| formula | space group | case | method | formation enthalpy [eV] |
|---|---|---|---|---|
| In3BO6 | Ia-3 | neutral B vacancy, B-rich | ML-DFT (r2SCAN) | 10.17 |
| Sr4Ru2O9 | P321 | neutral Ru vacancy, Ru-rich | ML-r2SCAN+U | 7.42 |
| HfWN | P4/nmm | neutral N vacancy, N-rich | ML-DFT (r2SCAN) | 3.53 |
| BaZrHfSi2O9 | Ama2 | neutral O vacancy, O-rich | ML-DFT (r2SCAN) | 5.92 |
| Co12Li12O48SeTe7 | R-3 | neutral O vacancy defect, oxygen chemical potential at its upper limit | ML-r2SCAN+rVV10 | 2.18 |
| Nb2O12Sc2Sr4V | R-3m | neutral O vacancy defect, oxygen chemical potential at its upper limit | ML-DFT (r2SCAN) | 6.27 |
| LiMgAl4Tc6O16 | R-3m | neutral O vacancy, O-rich | ML-DFT (r2SCAN) | 4.67 |
| CuO6Ti2Zn | R3 | neutral O vacancy defect, oxygen chemical potential at its upper limit | ML-DFT (r2SCAN) | 3.44 |